Learned estimates of DFT results for possibly hypothetical materials (not calculations).

U3Cu5Ni6O20 (Imma) | ML-r2SCAN+U | splitting between the lowest CB and the next like-spin CB: 0.01 eV
BaSbRuO6 (P-31c) | ML-r2SCAN | splitting between the lowest CB and the next like-spin CB: 0.02 eV
C9H12IrN2O7 (P-1) | ML-r2SCAN+rVV10 | splitting between the lowest CB and the next like-spin CB: 0.13 eV
C7H7CoNO6 (C2/c) | ML-r2SCAN | splitting between the lowest CB and the next like-spin CB: 0.01 eV